Machine-learning estimates for real and hypothetical materials:

ML-r²SCAN predicts that ScRhIrPd in F-43m, no. 216 has an Im ε_inter at ħω = 2 eV of 18.3.